Wherever a method is named below, the value is a machine-learned estimate of what it would give, not a calculation or measurement. Some random noise has been added.

Going by surrogate HSE06, the pair binding energy (neutral charge states, negative if unbound) for a defect pair in wurtzite ZnO with the V_Zn defect next to a single vanadium atom replacing Zn should be 4.0 eV.
The entry for substitutional Li on the Ga site in the first coordination shell of P on the Ga sublattice in Ga2O3 (C2/m) records the surrogate HSE06 binding energy (cost of moving the two defects far apart, all species neutral) as 5.1 eV.
Surrogate HSE06 | O on the As sublattice directly beside La on the B sublattice in BAs (F-43m) (remark: all defects neutral) | defect-defect binding energy | about 4.20 eV
When zinc-blende BAs in which the V_B defect has captured the O_i defect is treated with surrogate HSE06, the binding energy (energy released when two neutral defects form a neutral pair) is about 2.3 eV.
What does surrogate HSE06 give for the defect-defect binding energy of the nearest-neighbour pair of an interstitial Co atom and As on the Se sublattice in zinc-blende ZnSe (remark: all defects neutral)? 2.8 eV.
Method: surrogate HSE06; property: pair stabilization energy (energy saved by combining two neutral defects into a neutral complex); structure: a single vacancy with a single Ti atom replacing C as its nearest neighbour in diamond; value: 7.6 eV.
With exchange and correlation described by surrogate HSE06, the defect-defect binding energy for bixbyite In2O3 containing the Sb_O substitutional defect and Ga on the In sublattice as nearest neighbours (remark: all defects neutral) is 0.1 eV.
Estimated complex binding energy (sum of the two neutral formation energies minus that of the neutral pair) for a single La vacancy in rhombohedral LaAlO3 after capturing a single Ti interstitial (surrogate HSE06): 9.9 eV.
As for substitutional Si on the O site with interstitial Pt as its nearest neighbour in cuprite Cu2O, the neutral-state binding energy with surrogate HSE06 comes out at 2.8 eV.
Property: neutral-pair binding energy (positive when the pair is more stable than its separate neutral parts); system: the Li_Ga substitutional defect and Te substituting for As on neighbouring sites in GaAs (F-43m); surrogate HSE06 value: about 1.91 eV.
Estimated neutral complex binding energy for the first-neighbour pair formed by one Pt atom in an interstitial position and interstitial Mo in GaAs (surrogate HSE06): 1.1 eV.
At the surrogate HSE06 level, the neutral-state binding energy for the nearest-neighbour configuration of a single Mg atom replacing Sn and one Te atom in place of a host O atom in litharge-type SnO is -0.3 eV.
